ML-r²SCAN predicts that Co3Ru3Si2 (R3m, #160) has an estimated electronic band gap of 0.00 eV.

ML-r²SCAN predicts that Ga2Co2La7 (Cmmm, #65) has an estimated electronic band gap of 0.00 eV.

ML-r²SCAN gives ThCoSn (P63/mmc) an estimated electronic band gap of 0.00 eV.

an ML model of a dielectric-dependent hybrid+SOC gives the SrGeO3/NaNbO3 heterojunction, coherently strained to (001)-oriented SmScO3 (remark: this method failed a lab check) a CBM of NaNbO3 relative to SrGeO3 of 0.89 eV.